In place of calculations or measurements, all entries below give a machine-learned model's estimate of what the named method would yield. Some random noise has been added.

The short answer is that the ML-estimated HSE06 interstitial-to-cluster binding energy for the defect in Si (Fd-3m) made by adding interstitial Na to the dopant-decorated vacancy Ga3V (remark: all defects neutral) is 2.2 eV.
The ML-estimated HSE06 binding energy (separated minus paired, all defects neutral) for the Ru interstitial next to Ru at an interstitial site in bulk 2H-WS2 is 1.5 eV.
At the ML-estimated HSE06 level, the defect binding energy (pair and separate parts all uncharged, positive means bound) for the nearest-neighbour pair of a single Ni atom replacing N and a single H atom replacing O in Si2N2O (Cmc21) is 0.46 eV.
For a system consisting of the first-neighbour pair formed by a single Co atom replacing Hf and Bi substituting for O in polar orthorhombic HfO2, the ML-estimated HSE06 binding energy (neutral pair relative to its separate neutral parts, positive if bound) is 4.1 eV.
ML-estimated r2SCAN+rVV10 predicts the relaxed adhesion energy (work per area to split the interface, minimized over which surface keeps the impurity) for a layer of Fe(110) on a substrate of NaCl(110) (rock salt structure) with 9.1e14 C atoms per square centimetre sandwiched between them (remark: this method failed a lab check: a work of adhesion's change between two substrates) to be 0.91 J/m2.
Property: segregation energy (final minus initial energy as the dopant leaves the semiconductor interior for the best interface site); system: the Nb interstitial at the junction of Cu and Ge(001) (remark: an idealized interface); ML-estimated r2SCAN value: -2.3 eV.
Note on the nearest-neighbour configuration of Ba substituting for Al and W at an interstitial site in α-Al2O3: neutral complex binding energy with ML-estimated HSE06 is about 6.8 eV.
The ML-estimated r2SCAN number for the segregation energy (final minus initial energy as the dopant leaves the semiconductor interior for the best interface site) of a single Se atom replacing Si where PtZn meets SiGe(110) (remark: an idealized interface) is -1.8 eV.
The table lists the ML-estimated HSE06 complex binding energy (sum of the two neutral formation energies minus that of the neutral pair) for Li on the Ti sublattice with a vacancy left by a missing O atom as its nearest neighbour in anatase TiO2 as 5.04 eV.
At the ML-estimated HSE06 level, the binding energy for Ba occupying one Si site as a nearest neighbour of a single Zn atom replacing Si in silicon (remark: all defects neutral) is 2.06 eV.
Modelling the Tl(0001)/anti-rutile-type Ti2N(110) stack with a sheet density of 5.7e14 P atoms per cm² between the layers (remark: this method has passed no lab check, and failed one on pairs that react) with ML-estimated r2SCAN+rVV10, one finds that the relaxed work of separation (impurity left on the energetically preferred surface) is 1.4 J/m².
For the Hf_i defect at the junction of amorphous Hf0.7Al0.3O1.59N0.18 and SiGe(001) (remark: an idealized interface; a learned potential made the glass), the dopant segregation energy at the ML-estimated r2SCAN level of theory is -4.9 eV.
